Compound; Space group; System; Theory; Remark; IP [eV]
(100)-oriented AlMn3KO8 surface; No. 8; -; ML-DFT-r2SCAN; -; 4.0
Ca13Re4Mo3N18; P21212; (110) surface; ML-DFT-r2SCAN; -; 2.8
(103)-oriented AgSmTe2 surface; No. 113; -; ML-DFT-r2SCAN; 4f levels left out; 5.1
(010)-oriented CsBiO5Te surface; No. 2; -; ML-DFT-r2SCAN; -; 5.4
(001)-oriented V2La2LiRbO8 surface; No. 11; -; ML-DFT-r2SCAN; -; 1.6
(120)-oriented LaYGa2O6 surface; No. 31; -; ML-DFT-r2SCAN; -; 6.3
(100)-oriented Ga3Ca3N5 surface; No. 15; -; ML-DFT-r2SCAN; -; 3.3
CaCdO2; R-3m; (10-14) surface; ML-DFT-r2SCAN; -; 4.7
(01-12)-oriented MgTiAl2O6 surface; No. 148; -; ML-DFT-r2SCAN; -; 6.9
(111)-oriented ZrMg4Hf3Y8O24 surface; No. 14; -; ML-r2SCAN+rVV10; -; 6.3
(211)-oriented scheelite hafnium germanate surface; -; -; ML-r2SCAN+U; -; 7.2
(0001)-oriented Mg19SbC2ON7Se2 surface; No. 194; -; ML-DFT-r2SCAN; -; 4.6
(010)-oriented AlNiBO4 surface; No. 62; -; ML-DFT-r2SCAN; -; 5.5
C12H20MgN2; P-1; (111) surface; ML-r2SCAN+rVV10; -; 4.1
(211)-oriented Be3HgTe4 surface; No. 121; -; ML-r2SCAN+rVV10; -; 5.5
(001)-oriented CdZnTe2 surface; No. 14; -; ML-r2SCAN+rVV10; -; 5.5
BaPt2O5; P-6m2; (11-20) surface; ML-DFT-r2SCAN; -; 5.0
(010)-oriented W2LaSbO9 surface; No. 15; -; ML-DFT-r2SCAN; -; 7.1
(011)-oriented Sn2Ba3O7 surface; No. 42; -; ML-DFT-r2SCAN; -; 4.2
(11-20)-oriented MgCaSbI surface; No. 166; -; ML-DFT-r2SCAN; -; 4.6
Pb4O(BO3)(PO4); P21/c; (010) surface; ML-DFT-r2SCAN; -; 5.5
(111)-oriented In3SmO6 surface; No. 206; -; ML-DFT-r2SCAN; 4f levels left out; 6.1
(112)-oriented Cr12Ge6O27Br4F2 surface; No. 88; -; ML-r2SCAN+U+rVV10; -; 6.0
(010)-oriented AmFr4O5 surface; No. 5; -; ML-DFT-r2SCAN; -; 2.4
KTa4Tl3F24; P-3; (10-10) surface; ML-DFT-r2SCAN; -; 8.3
Ca3GeS; R-3m; (11-20) surface; ML-DFT-r2SCAN; -; 2.5
(100)-oriented CaGeN2 surface; No. 33; -; ML-DFT-r2SCAN; -; 3.7
(102)-oriented ZnRaPF surface; No. 129; -; ML-r2SCAN+rVV10; -; 3.3
Ca3As2 (calcium arsenide); No. 164; (0001) face; ML-DFT-r2SCAN; -; 3.1
FeNbO4 (iron(III) niobate); No. 109; (100) face; ML-DFT-r2SCAN; -; 7.3
Be2Hf3O8; C2/m; (100) surface; ML-r2SCAN+U; -; 7.0
AsHf2O4N; Cmcm; (110) surface; ML-DFT-r2SCAN; -; 5.9